The following values are all machine-learning estimates of the named functional's results, rather than calculations or measurements. Some random noise has been added.

Next is interstitial Sc at the Si(001) face beneath a layer of Pt3Pb (remark: an idealized interface), where ML-r2SCAN puts the segregation energy (negative when the best interface site is more stable than a site inside the semiconductor) at -2.26 eV.
The ML-HSE06 data give the defect-pair binding energy (all species neutral, positive for attraction) for the nearest-neighbour pair of Mn on the In sublattice and substitutional S on the P site in zinc-blende InP as about 0.28 eV.
The short answer is that the ML-HSE06 binding energy (cost of moving the two defects far apart, all species neutral) for monolayer MoSe2 with the Al_Mo substitutional defect sitting right next to an added O atom on top of the layer is about 1.7 eV.
Note that the ML-HSE06 complex binding energy (sum of the two neutral formation energies minus that of the neutral pair) for the nearest-neighbour pair of one Se atom in place of a host N atom and a single Se atom replacing N in Si3N4 (P63/m) is 0.0 eV.
ML-HSE06 puts the pair dissociation energy (energy needed to split the neutral pair into isolated neutral defects) for Ru on the Cd sublattice as a nearest neighbour of a single Co interstitial in CdTe (F-43m) at 1.7 eV.
We report the ML-r2SCAN+rVV10 interfacial work of separation for the V(110)/rhombohedral perovskite-type LaAlO3(11-20) interface with N impurities at 4.9e14 cm⁻² (remark: this method failed a lab check: a work of adhesion's change between two substrates) as 2.5 J/m2.
[ML-HSE06] The defect-pair binding energy (all species neutral, positive for attraction) for In at a site normally held by Ge with substitutional Li as its nearest neighbour in germanium is about 1.12 eV.
Going by ML-HSE06, the pair dissociation energy (energy needed to split the neutral pair into isolated neutral defects) for an empty Al lattice site adjacent to the Bi-on-Al substitution in zinc-blende AlAs should be 3.0 eV.
For substitutional Ta on the Ge site next to an extra vanadium atom between lattice sites in SiGe, ML-HSE06 gives the pair binding energy (energy of the isolated neutral defects minus that of the neutral pair) as 1.6 eV.
